Machine-learning estimates, not calculations

- β-gallium sesquioxide, interstitial Sc diffusion, q = +1: ML-predicted DFT (r2SCAN) migration barrier 1.01 eV
- hexagonal lanthanum sesquioxide, N(O)–Ni(i) pair: ML-hybrid DFT (HSE06) binding energy ((N(O)-Ni(i))[0] formed from N(O)[-] + Ni(i)[+], positive = bound) 0.64 eV
- cubic zinc monoselenide, Cu(Zn)–Li(Zn) pair: ML-estimated hybrid DFT (HSE06) binding energy (neutral pair from neutral constituents, positive = bound) 0.5 eV
- elemental silicon-I, vacancy adjacent to interstitial vanadium: estimated hybrid DFT (HSE06) binding energy ((Va(Si)-vanadium(i))[-] formed from Va(Si)[-] + vanadium(i)[0], positive = bound) 3.01 eV